A fitted model's guesses for known or invented materials (not first-principles results)

[ML-r2SCAN with HSE06 band edges] Mo₃S₄–6H-SiC(0001̄) interface (remark: this method failed a lab check): Schottky barrier Φn = 1.39 eV